Surrogate-model predictions

ML-HSE06 predicts that an empty O lattice site in the first coordination shell of P on the Al sublattice in sapphire (Al2O3) (remark: shallow levels aren't counted) has a +2/0 level relative to the VBM of 4.76 eV. surrogate HSE06 gives a nearest-neighbor pair of Si in place of one Zr atom and a Mg atom occupying a Zr site in HfZrO4 (Pc) (an ordered alloy) (remark: shallow levels aren't counted) a location of ε(-2/-4) above the valence band edge of 5.34 eV.